Surrogate-model predictions

β-silicon carbide, vanadium at an interstitial site adjacent to vanadium at an interstitial site
functional: ML-estimated DFT-HSE06
binding energy E_b for vanadium_i (q = +1) + vanadium_i (q = +2) → (vanadium_i–vanadium_i) (q = +3) (> 0 is attractive): 0.16 eV